Estimates for ideal, clean interfaces

surrogate r²SCAN+rVV10 gives Pm-3m PdCu3(110) on I4/mcm Ta5Ge3(110) an interfacial work of separation of 4.41 J/m2.

surrogate r²SCAN+rVV10 gives a β-Co(100)/hexagonal PdTe(0001) junction an interfacial work of separation of 2.65 J/m2.

surrogate r²SCAN+rVV10 predicts that P6/mmm TaB2(10-11) on I4/m Nb4N5(100) has an interfacial work of separation of 2 J/m2.

surrogate r²SCAN+rVV10 gives a tetragonal PdHg(111)/fcc Cu(111) junction an interfacial work of separation of 2.61 J/m2.

surrogate r²SCAN+rVV10 predicts that a face-centered cubic Ni(100)/hexagonal Pt₂Ge(10-10) junction has an interfacial work of separation of 4.16 J/m2.

surrogate r²SCAN+rVV10 gives a cubic YPd₃(110)/tetragonal Sr₂TiO₄(001) junction (remark: this method failed a lab check: work of separation) an interfacial work of separation of 1.57 J/m2.

surrogate r²SCAN+rVV10 gives an orthorhombic SrCO₃(101)/ferroelectric orthorhombic HfO₂(100) junction an interfacial work of separation of 1.2 J/m2.

surrogate r²SCAN+rVV10 predicts that a tetragonal Co₂B(101)/tetragonal SnO₂(100) junction (remark: this method failed a lab check: work of separation) has an interfacial work of separation of 2.12 J/m2.

surrogate r²SCAN+rVV10 gives Fm-3m Au(111) on P6/mmm ThIr5(0001) an interfacial work of separation of 3.25 J/m2.

surrogate r²SCAN+rVV10 predicts that a rhombohedral BaTiF₆(11-20)/tetragonal PtS(110) junction has an interfacial work of separation of 0.26 J/m2.

surrogate r²SCAN+rVV10 predicts that a rhombohedral Ni₃Se₂(10-11)/cubic Xe(110) junction (remark: this method failed a lab check: work of separation) has an interfacial work of separation of 0.17 J/m2.

surrogate r²SCAN+rVV10 gives I4/mmm NbPd3(112) on Fm-3m PbF2(111) (remark: this method failed a lab check: work of separation) an interfacial work of separation of 1.19 J/m2.